# Learned estimates of DFT results

ML-r2SCAN run on Sr₃Mg₂In₄ (R3̄m, #166) finished: ε′(633 nm) = -6.6
ML-r2SCAN run on LaAl₁₂Zn₅Ga₁₂Ag₂ (Fm3̄m, #225) finished: ε′(633 nm) = -30.5